Learned estimates of DFT results for materials that may not exist (not first-principles results):

We ran ML-HSE06 on a H interstitial (H_i) in beta-cuprous thiocyanate (#186) (remark: further charges may be stable) and found that its ε(0/−) − Ev is 1.06 eV.

When orthorhombic Ca5Ga2Te8 (calcium gallium telluride) (#64) is calculated with ML-r²SCAN+rVV10, the bulk modulus is 36.1 GPa.

When a GaAs/AlAs0.375Sb0.625 heterostructure, coherently strained to (110)-oriented InP is calculated with ML-HSE06 with spin–orbit coupling (remark: this method failed a lab check), the band offset VBM(GaAs) − VBM(AlAs0.375Sb0.625) is -0.01 eV.

We ran ML-HSE06 on HoCrS3 (Pnma) and found that its electronic dielectric constant is 8.8.

When the (130) facet of orthorhombic LiBaAlTe3 (lithium barium aluminum telluride) (#63) (from the bulk band edges) is calculated with ML-HSE06, the ionization potential (IP) is 4.80 eV.

When B9Ni69P15Si7 glass is calculated with ML-r2SCAN (remark: a learned potential made the glass), the energy of formation is -0.32 eV/atom.

When a vanadium-for-Ir substitution in monoclinic ScIrS3 (scandium iridium sulfide) (#9) is calculated with ML-r²SCAN+rVV10 with HSE06 band edges (remark: further charges may be stable), the ε(0/−) − Ev is 0.97 eV.

When Hf0.83Si0.12Ti0.05O2 glass is calculated with ML-r²SCAN+rVV10 (remark: a learned potential made the glass), the density is 8.36 g/cm³.

When the (110) surface of Pd2AuSb (Fm-3m) is calculated with ML-r2SCAN, the H adsorption energy (r2SCAN) is -0.18 eV.

When SrAu3S2 (Immm) is calculated with ML-r2SCAN, the ωp is 3.00 eV.

We ran ML-r²SCAN with HSE06 band edges on the Be4B/CdS (000-1) interface (remark: this method failed a lab check) and found that its ΦBn is 0.05 eV.

We ran ML-r2SCAN on a neutral vacancy on the Y sublattice (V_Y) in cubic MnY2Se4 (manganese yttrium selenide) (#227) (Y-rich) and found that its defect formation energy is 8.55 eV.